Estimated by a model fitted to DFT

When Ti (0001) on MoB2 (10−14) is calculated with ML-estimated r²SCAN+rVV10 (remark: this method has passed no lab check, and failed one on pairs that react), the W_sep is 5.36 J m⁻².
When Ce (001) on baddeleyite-structured HfO2 (001) is calculated with ML-estimated r²SCAN+rVV10 (remark: this method failed a lab check: a work of adhesion's change between two substrates), the W_sep is 2.09 J m⁻².
We ran ML-estimated r²SCAN+rVV10 on Pm-3m LaPd3(100) on P63/mmc MoTe2(0001) (remark: this method failed a lab check: work of separation) and found that its W_sep is 1.34 J m⁻².
We ran ML-estimated r²SCAN+rVV10 on Tl (0001) on tetragonal zirconia-structured ZrO2 (001) (remark: this method failed a lab check: a work of adhesion's change between two substrates) and found that its W_sep is 0.47 J m⁻².
We ran ML-estimated r²SCAN+rVV10 on CuPd (110) on CaF2 (111) (remark: this method failed a lab check: a work of adhesion's change between two substrates) and found that its W_sep is 0.53 J m⁻².
When TaB (010) grown on Ca3SiO (001) is calculated with ML-estimated r²SCAN+rVV10 (remark: this method failed a lab check: work of separation), the W_sep is 1.6 J m⁻².
When Zr5Si3 (10-10) grown on KSmS2 (10-14) is calculated with ML-estimated r²SCAN+rVV10 (remark: this method failed a lab check: work of separation), the W_sep is 1.51 J m⁻².
When YPt3 (111) grown on TaSi2 (0001) is calculated with ML-estimated r²SCAN+rVV10, the W_sep is 3.92 J m⁻².